Task: estimate the ML-r2SCAN+rVV10 result for Y14Ir3Te8 (space group P4/mnc).
Answer: size of the spin polarisation at Fermi level 5 %

Task: estimate the ML-r²SCAN result for Ru$_{3}$B$_{2}$ (space group P$\bar{1}$, triclinic).
Answer: size of the spin polarisation at Fermi level 2 %

Task: estimate the ML-r²SCAN result for Ac$_{36}$VW$_{5}$Ti$_{72}$ (space group P$\bar{1}$, triclinic).
Answer: size of the spin polarisation at Fermi level 1 %

Q: What does ML-r²SCAN give for LaCu (space group Cmce)?
A: The size of the spin polarisation at Fermi level is 4 %.